Compound	Symmetry	Case	Functional	Remark	Result
amorphous Mo56Zr31Ta13 oxide	-	-	ML-r²SCAN+rVV10	a learned potential made the glass	Young's modulus 62 GPa
Cu3NbS4(110) (P-43m) contacted by PdTe2(0001) (P-3m1)	-	-	ML-r²SCAN+rVV10 with HSE06 band edges	this method failed a lab check	electron barrier 1.71 eV
MnLaPO	R-3m, rhombohedral	-	ML-HSE06 hybrid DFT	-	electronic permittivity 7.33
InCaTe	P-6m2, hexagonal	-	ML-r2SCAN meta-GGA	-	energy of formation -1.03 eV/atom
amorphous In34Zn25Al21Sn20 oxide	-	-	ML-r²SCAN+rVV10	a learned potential made the glass	formation energy -2.03 eV/atom
BaSc2O7B2	P-6, hexagonal	O interstitial	ML-r²SCAN with HSE06 band edges	further charges may be stable	transition level above valence band (+1/0) 0.86 eV
VZn2N3	Cmc2_1, orthorhombic	Ga on the Zn site	an ML model of the study of a defect (r²SCAN, against HSE06's band edges)	further charges may be stable	defect's formation energy in mid-gap, under the growth that favours it -0.35 eV
AlSiS	R-3m, rhombohedral	(10-14) slab	ML-r²SCAN+rVV10	-	ionization energy 5.16 eV
BaSrHfS4	P-1	-	ML-r²SCAN+rVV10	-	bulk modulus 47.5 GPa
amorphous Te-Se-Ge (34 at.% Se and 25 at.% Ge, balance Te)	-	-	ML-r²SCAN+D3	a learned potential made the glass	formation energy -0.04 eV/atom
Bi2Sc	Immm, orthorhombic	-	ML-PBEsol + spin-orbit coupling	-	phonon-limited resistivity at 300 K 39.0 μΩ cm
Al9Zn18Cu5	Pbam	-	ML-r2SCAN meta-GGA	-	plasma frequency 4.93 eV